Machine-learning estimates, not calculations

Calculations on Fd-3m LaRh2(111) on Fm-3m NaI(100) with ML-r2SCAN+rVV10 (remark: this method failed a lab check: work of separation) yield a separation work of 0.7 J/m^2. With ML-r2SCAN+rVV10, we obtain for β-Li3Sb (100) grown on hexagonal MgTe (10-10) a separation work of 0.8 J/m^2. Calculations on monoclinic NbSe3 (10-1) grown on monoclinic Ir4Si5 (001) with ML-r2SCAN+rVV10 yield a separation work of 0.9 J/m^2. With ML-r2SCAN+rVV10, we obtain for a film of Sn (100) on NaTaO3 (010) (orthorhombic perovskite structure) (remark: this method failed a lab check: a work of adhesion's change between two substrates) an ideal work of separation (W_sep) of 0.5 J/m^2. Calculations on cubic YMg (100) grown on tetragonal AgLaOS (001) with ML-r2SCAN+rVV10 (remark: this method failed a lab check: work of separation) yield a separation work of 3.2 J/m^2. Calculations on cubic ScPt3 (110) grown on face-centered cubic Pt (110) with ML-r2SCAN+rVV10 yield a separation work of 5.2 J/m^2. With ML-r2SCAN+rVV10, we obtain for Fm-3m HfN(100) on C2/c LuNbO4(110) (remark: this method failed a lab check: work of separation) a separation work of 1.5 J/m^2. With ML-r2SCAN+rVV10, we obtain for monoclinic LuTaO4 (010) grown on orthorhombic K2Se3 (100) a separation work of 0.4 J/m^2. Calculations on cubic CrN (100) grown on cubic ZnAl2O4 (100) with ML-r2SCAN+rVV10 yield a separation work of 2 J/m^2. With ML-r2SCAN+rVV10, we obtain for C49 HfGe2 (010) grown on zinc-blende BN (111)B (remark: this method failed a lab check: work of separation) a separation work of 2.6 J/m^2. With ML-r2SCAN+rVV10, we obtain for CsCl-type HoRh (111) grown on trigonal Sb2Te (0001) a separation work of 2.4 J/m^2. With ML-r2SCAN+rVV10, we obtain for C2/m Sc2Si2O7(010) on I4/mmm Na4OI2(001) a separation work of 0.5 J/m^2. With ML-r2SCAN+rVV10, we obtain for TiO2 (110) [P42/mnm] grown on trigonal La2O3 (0001) a separation work of 1.7 J/m^2. Calculations on orthorhombic MoO3 (100) grown on pyrochlore-type La2Zr2O7 (110) with ML-r2SCAN+rVV10 yield a separation work of 0.4 J/m^2. With ML-r2SCAN+rVV10, we obtain for CrB-type TaB (010) grown on tetragonal BaAu2O4 (100) (remark: this method failed a lab check: work of separation) a separation work of 5 J/m^2. Calculations on P63/mmc InGaO3(11-20) on Pm-3m CsCl(110) with ML-r2SCAN+rVV10 yield a separation work of 0.7 J/m^2. With ML-r2SCAN+rVV10, we obtain for C2221 BaNb2O6(021) on F-43m ZnSe(100) a separation work of 0.5 J/m^2. Calculations on CuAu-I-type MnPt (110) grown on monoclinic TiO (20-1) with ML-r2SCAN+rVV10 yield a separation work of 2.8 J/m^2. Calculations on tetragonal Nb5Se4 (100) grown on rhombohedral BaTiO3 (11-20) with ML-r2SCAN+rVV10 (remark: this method failed a lab check: work of separation) yield a separation work of 0.5 J/m^2. Calculations on C2 Ni5Ge3(100) on Pnnm NiSb2(101) with ML-r2SCAN+rVV10 yield a separation work of 2.3 J/m^2. With ML-r2SCAN+rVV10, we obtain for monoclinic Sr2Ru3O10 (100) grown on orthorhombic ScGe (010) a separation work of 3.1 J/m^2. With ML-r2SCAN+rVV10, we obtain for antiferroelectric PbZrO3 (001) grown on tetragonal Cu2HgSiTe4 (001) a separation work of 0.8 J/m^2. With ML-r2SCAN+rVV10, we obtain for orthorhombic Zn2SnO4 (001) [spinel (100)] grown on cubic CsF (100) a separation work of 0.9 J/m^2. With ML-r2SCAN+rVV10, we obtain for wurtzite CuI (10-10) grown on cubic Y2Ti2O7 (100) a separation work of 0.6 J/m^2. With ML-r2SCAN+rVV10, we obtain for P63/mmc Na3Sb(10-10) on R3m MoS2(0001) a separation work of 0.3 J/m^2. With ML-r2SCAN+rVV10, we obtain for tetragonal TaRu (110) grown on tetragonal Bi2O2Se (112) (remark: this method failed a lab check: work of separation) a separation work of 2.6 J/m^2. Calculations on P4/mmm NbRu(110) on P63/mmc MoS2(0001) with ML-r2SCAN+rVV10 (remark: this method failed a lab check: work of separation) yield a separation work of 1.8 J/m^2. With ML-r2SCAN+rVV10, we obtain for P4132 Mo3Al2C(110) on Fm-3m Co2FeAl(110) a separation work of 3.8 J/m^2. Calculations on hexagonal ScAl3C3 (0001) grown on ε-GaSe (0001) with ML-r2SCAN+rVV10 yield a separation work of 0.9 J/m^2. With ML-r2SCAN+rVV10, we obtain for B2 ThTe (110) grown on rhombohedral B13C2 (01-15) a separation work of 3.1 J/m^2. Calculations on tetragonal AgInS2 (110) grown on cubic CaSe (100) with ML-r2SCAN+rVV10 yield a separation work of 0.7 J/m^2. Calculations on Fm-3m Au(100) on Fm-3m Mg2Ge(110) with ML-r2SCAN+rVV10 (remark: this method failed a lab check: work of separation) yield a separation work of 2.2 J/m^2.